Estimated by a model fitted to DFT

[ML-HSE06] 4H-SiC in P63mc, nickel interstitial beside arsenic at a silicon site (remark: shallow levels aren't counted): thermodynamic +1/0 level above the valence band = 2.42 eV